## cubic Cs₇CuPb₈ (#205)
ML-HSE06 results
predicted smallest direct band-gap energy Eg,dir: 1.22 eV

## orthorhombic NaH₁₀C₁₀N₆ (#52)
ML-HSE06 results
predicted smallest direct band-gap energy Eg,dir: 3.55 eV

## monoclinic ordered TlFeBi₂Te₂.₅S₂.₅ (#8)
ML-HSE06 results
predicted smallest direct band-gap energy Eg,dir: 1.18 eV

## monoclinic BaGe₂TaN₅ (#4)
ML-r2SCAN results
predicted smallest direct band-gap energy Eg,dir: 2.74 eV

## rhombohedral CaCd₅Hg₂Te₆Se₂ (#146)
ML-r2SCAN+rVV10 results
predicted smallest direct band-gap energy Eg,dir: 0.98 eV

## C10H4F2I2Te2 (C2/c)
ML-r2SCAN+rVV10 results
predicted smallest direct band-gap energy Eg,dir: 1.93 eV

## orthorhombic Nb₂Po₃I₄ (#38)
ML-HSE06 results
predicted smallest direct band-gap energy Eg,dir: 1.07 eV

## monoclinic Ge₂Sb₄O₁₁S (#7)
ML-r2SCANh results
predicted smallest direct band-gap energy Eg,dir: 4.14 eV

## hexagonal Cd(SeH)Br (#186)
ML-r2SCAN+rVV10 results
predicted smallest direct band-gap energy Eg,dir: 2.28 eV

## triclinic C₁₀H₁₀F₂Se₂ (#2)
ML-r2SCAN+rVV10 results
predicted smallest direct band-gap energy Eg,dir: 3.31 eV

## Rb3C2OI10 (I4/mmm)
ML-r2SCAN+rVV10 results
predicted smallest direct band-gap energy Eg,dir: 0.66 eV

## orthorhombic RbKPbO₃ (#63)
ML-HSE06 results
predicted smallest direct band-gap energy Eg,dir: 2.74 eV

## Tl2MnCl6 (Fm-3m)
ML-HSE06 results
predicted smallest direct band-gap energy Eg,dir: 1.87 eV

## tetragonal La₂CdS₄ (#122)
ML-r2SCAN results
predicted smallest direct band-gap energy Eg,dir: 2.44 eV

## tetragonal Li₂SrGeSe₄ (#121)
ML-r2SCAN+rVV10 results
predicted smallest direct band-gap energy Eg,dir: 1.61 eV

## HgZrN2 (Pna21)
ML-HSE06 results
predicted smallest direct band-gap energy Eg,dir: 2.45 eV